Estimates for ideal, clean interfaces

compound & method & remark & interfacial work of separation [J/m²] \\
\hline
TiSi2 (010) (Fddd)/InP (111)B stack & surrogate r2SCAN+rVV10 & this method failed a lab check: work of separation & 1.76 \\
Ir (100)/hexagonal Co (10-10) stack & surrogate r2SCAN+rVV10 & - & 4.81 \\
Zr5Al3C (10-10)/BaWO4 (001) stack & surrogate r2SCAN+rVV10 & this method failed a lab check: work of separation & 0.92 \\
Nb3Pt (111)/Mo3Ge (111) stack & surrogate r2SCAN+rVV10 & - & 5.37 \\
TiSi (001) (FeB structure) with an Ag (111) overlayer & surrogate r2SCAN+rVV10 & this method has passed no lab check, and failed one on pairs that react & 2.16 \\
C2/m Ni3Sn4(001) on Pm-3m TlCl(110) & surrogate r2SCAN+rVV10 & this method failed a lab check: work of separation & 0.63 \\
TaMoN (001)/Bi (0001) stack & surrogate r2SCAN+rVV10 & - & 0.85 \\
Si3N4 (0001) (β-silicon nitride structure) with a TiN (001) overlayer & surrogate r2SCAN+rVV10 & this method failed its lab check & 1.7 \\